Neural-network predictions for known or invented materials:

With ML-HSE06, we obtain for lead on the gallium site (Pb_Ga) in Ag1 Ca1 Ga1 Pb2 S20 Zn15 (C2) (remark: further charges may be stable) a transition level above valence band (0/-1) of 0.67 eV.
With ML-r2SCAN+rVV10, we obtain for barium oxide (100) with a tin(110) overlayer (remark: this method failed a lab check) a work of separation of 0.70 J/m².
With ML-r2SCAN+rVV10, we obtain for RbOCN (rubidium cyanate) (Pbcm) a bulk modulus of 24.6 GPa.
Calculations on amorphous Ga29Sb10Te43S18 with ML-r2SCAN+D3 (remark: a learned potential made the glass) yield an estimated gap without tail states of 1.37 eV.
With ML-r2SCAN+rVV10, we obtain for the (101) surface of N3 Nd2 Ru1 (C2/c) a work function of 3.19 eV.
With an ML model of a dielectric-dependent hybrid with spin–orbit coupling, we obtain for Na0.5Ag0.5TaO3/Sr0.5Ca0.5Sn0.25Ti0.75O3 on SrTiO3(001) (remark: this method failed a lab check) a hole barrier from the first layer into the second of 0.60 eV.
Calculations on Im-3m W(100) on I4/m Nb21S8(110) with ML-r2SCAN+rVV10 (remark: this method failed a lab check) yield a work of separation of 5.60 J/m².
With ML-r2SCAN+rVV10 with HSE06 band edges, we obtain for Sb(0001) on CaTiO3(100) (orthorhombic perovskite structure) an electron barrier of 0.65 eV.
With ML-r2SCAN+rVV10, we obtain for Cl6 K2 Mg1 Sr1 (P21/c) an electron effective mass of 0.43 m_e.
With ML-r2SCAN, we obtain for the (010) surface of Mn1 O5 W2 (Cmcm) a surface energy of 0.91 J/m2.
With ML-r2SCAN+rVV10 with HSE06 band edges, we obtain for the cobalt(0001)/YLF(101) interface an electron barrier of 4.26 eV.
With ML-r2SCAN, we obtain for Al0.48Y0.26La0.26O1.5 glass (remark: a learned potential made the glass) an estimated gap with tail states of 4.14 eV.
Calculations on a Gd2BiO2(001) contact on zinc selenide (110) with ML-r2SCAN+rVV10 with HSE06 band edges (remark: this method failed a lab check; 4f levels left out) yield an electron barrier of 0.40 eV.
With ML-r2SCAN+rVV10 with HSE06 band edges, we obtain for the copper(001)/yttrium tantalate (−111) interface an electron barrier of 1.63 eV.
With ML-r2SCAN+rVV10, we obtain for the (102) surface of La1 S6 Sc3 (P21/m) a surface energy of 0.81 J/m2.
Calculations on Li4ZnO3 (R-3m) with ML-DD-r2SCANH yield an estimated band gap of 6.81 eV.
Calculations on Si/Si0.71875Ge0.28125 on Si0.375Ge0.625(001) with ML-HSE06 with spin–orbit coupling (remark: this method failed a lab check) yield a hole barrier from the first layer into the second of -0.13 eV.
Calculations on Ba4 Ga4 Se12 Sn1 (P-421c) with ML-HSE06 yield an estimated band gap of 2.51 eV.
Calculations on the amorphous Hf0.9Si0.1O2/4H-SiC heterojunction with ML-r2SCAN with hybrid band edges (remark: a learned potential made the glass; this method failed a lab check) yield an electron barrier of 1.08 eV.
Calculations on Au1 Ni6 Rh1 (Pm-3) with ML-r2SCAN yield an estimated band gap of 0.00 eV.
With ML-r2SCAN, we obtain for the Sr–Ca exchange defect in Ca1 Mo1 O6 Sr2 (Fm-3m) (charge: 0) an energy to exchange two nearby atoms of 1.38 eV.
Calculations on the (001) surface of LiSbO3 (Pnma) with ML-r2SCAN yield an ionization potential of 7.25 eV.
With ML-r2SCAN+rVV10, we obtain for Zr0.84Nb0.16O2.08 glass (remark: a learned potential made the glass) a Young's modulus of 132 GPa.
With an ML model of the study of a defect (r2SCAN, against HSE06's band edges), we obtain for iridium at the silver position (Ir_Ag) in Ag6 Be3 S4 Si3 Te8 (P-1) (remark: further charges may be stable) a defect's formation energy in mid-gap, under the growth that favours it of 2.56 eV.
Calculations on a ruthenium(10-11) contact to 1L-h-BN with ML-r2SCAN+rVV10 yield a unrelaxed work of separation of 0.66 J/m².
With an ML model of the study of adsorption in HSE06+D4 (starting from r2SCAN's structures), we obtain for the (010) surface of Cs2 Cu3 Se4 (Ibam) an adsorption energy of O by HSE06+D4 of 2.24 eV.
Calculations on a neutral oxygen-site vacancy (V_O) in Li2 Mg5 O16 Si5 (P1) (μ_O at the O-rich limit) with ML-r2SCAN+U yield a formation energy of 5.82 eV.
With ML-r2SCAN, we obtain for Cu2 O5 S1 (C2) a mean linear thermal expansion at 300 K of 13.1 ppm/K.
With ML-r2SCAN+rVV10, we obtain for cubic gallium nitride (110) with a tantalum(110) overlayer (remark: this method failed a lab check) a work of separation of 3.56 J/m².
Calculations on interstitial sulfur diffusion in Cr3 S2 Se2 (C2/m) (path: the easiest) with ML-r2SCAN on a learned potential's paths yield a migration barrier of 0.58 eV.
Calculations on S5 V1 Zn4 (P1) with ML-r2SCAN yield a formation energy of -0.95 eV/atom.
With ML-HSE06 with spin–orbit coupling, we obtain for Al0.25Ga0.75Sb/In0.625Ga0.375As0.5625Sb0.4375 on InP(001) (remark: this method failed a lab check) an electron barrier from the first layer into the second of -0.76 eV.